Properties predicted by machine learning for real and hypothetical materials.

[ML-r²SCAN] MgBa2O3 (P-1): electronic polarizability αe = 12.2 Å³ per formula unit